formula & space group & system & method & remark & result \\
\hline
crystalline W3HfN4 on amorphous SiO2 & - & - & ML-r2SCAN & a learned potential made the glass; this method failed a lab check & effective work function of the metal on the dielectric 4.60 eV \\
rhombohedral TaNbIn2Pt2S6 & #166 & - & ML-r²SCAN+rVV10 & - & predicted energy band gap 0.00 eV \\
orthorhombic C13H14O3S & #60 & - & ML-HSE06 & - & electronic part of the relative permittivity (εel) 2.76 \\
orthorhombic Hg2BeTe3 & #36 & substitutional bismuth on the beryllium site (Bi_Be) & ML-HSE06 & further charges may be stable & (0/+) donor level above the valence band 0.88 eV \\
crystalline W3Ru in contact with amorphous SiO2 & - & - & ML-r2SCAN & a learned potential made the glass; this method failed a lab check & effective work function of the metal on the dielectric 4.45 eV \\
tetragonal SrCu2O2 (100)/tetragonal ZnGa2Te4 (001) heterojunction, coincidence cell 2 & - & - & ML-r²SCAN+rVV10 with HSE06 band edges & - & valence band lineup (SrCu2O2 measured from ZnGa2Te4) -0.69 eV \\
amorphous Si69Sc22Mg9 oxynitride with 5% N & - & - & ML-r2SCAN & a learned potential made the glass & predicted Eg including tail states 3.85 eV \\
Cu with Hg in solid solution (850 K) & - & - & ML-r2SCAN & - & segregation free energy at grain boundaries (ΔF_seg) -0.51 eV \\